{"formula": "LaPdGe3", "sg": "P2/m", "xc": "ML-DFT-r2SCAN", "root mean square (RMS) electron velocity on the Fermi surface [×10⁵ m/s]": 6.1}
{"formula": "V2Co7Si2Sn6", "sg": "P3m1", "xc": "ML-DFT-r2SCAN", "root mean square (RMS) electron velocity on the Fermi surface [×10⁵ m/s]": 2.4}
{"formula": "YSc3Al2Si3", "sg": "I41md", "xc": "ML-DFT-r2SCAN", "root mean square (RMS) electron velocity on the Fermi surface [×10⁵ m/s]": 3.3}
{"formula": "Hf3Ba12In", "sg": "P4/mmm", "xc": "ML-DFT-r2SCAN", "root mean square (RMS) electron velocity on the Fermi surface [×10⁵ m/s]": 2.0}
{"formula": "Ba2MgVSe6", "sg": "Fm-3m", "xc": "ML-r²SCAN+U", "root mean square (RMS) electron velocity on the Fermi surface [×10⁵ m/s]": 2.9}
{"formula": "Ga4AsS3", "sg": "Pm-3m", "xc": "ML-DFT-r2SCAN", "root mean square (RMS) electron velocity on the Fermi surface [×10⁵ m/s]": 10}
{"formula": "Ni5Cu5Zn2", "sg": "C2/m", "xc": "ML-DFT-r2SCAN", "root mean square (RMS) electron velocity on the Fermi surface [×10⁵ m/s]": 4.3}
{"formula": "YCu6Au5", "sg": "Cmmm", "xc": "ML-DFT-r2SCAN", "root mean square (RMS) electron velocity on the Fermi surface [×10⁵ m/s]": 7.1}